Surrogate-model predictions

The Lu_{Hf}–Cu_{Hf} complex in m-hafnium dioxide was studied in ML-predicted HSE (remark: shallow levels aren't counted), where its triple acceptor level (-2/-3) above E_v equals 2.29 eV.
The Sr_{Zr}–Cu_{Zr} complex in monoclinic zirconium oxide was studied in ML-HSE (remark: shallow levels aren't counted), where its triple acceptor level (-2/-3) above E_v equals 1.83 eV.